| compound | space group | system | theory | remark | result |
|---|---|---|---|---|---|
| Ta(110) on TaN-ended Ta2N(10−11) (ε-Fe2N structure) | - | - | ML-r²SCAN+rVV10 | this method failed a lab check | work of separation 4.06 J/m² |
| Mo$_3$Mn(100) | Pm$\bar{3}$n | - | ML-r²SCAN | - | work function 4.20 eV |
| Hg0.3125Zn0.6875S/Al0.875Ga0.125As on GaAs(001) | - | - | ML-HSE06 + spin-orbit coupling | this method failed a lab check | hole barrier from the first layer into the second -0.72 eV |
| Hf$_2$Be$_2$C$_3$ | R$\bar{3}$m | - | ML-r²SCAN | - | plasma energy in r2SCAN 3.41 eV |
| CoAl(110) on CaMoO$_4$(001) | - | - | ML-r²SCAN+rVV10 | this method failed a lab check | work of separation 0.86 J/m² |
| Li$_3$Mg$_2$Sc$_3$Ni$_4$O$_{12}$ | Pm | - | ML-r²SCAN | - | electron effective mass 4.2 m_e |
| BaCu2Si2 | I4/mmm | (103) surface | ML-RPBE | - | adsorption energy of N by RPBE -0.25 eV |
| ordered Hg$_{0.125}$Cd$_{0.875}$Te | F$\bar{4}$3m | Ce$_\text{Cd}$, growth conditions most conducive to defect formation | ML-r²SCAN+rVV10 with HSE06 band edges | further charges may be stable | formation energy with Fermi level in mid gap 1.45 eV |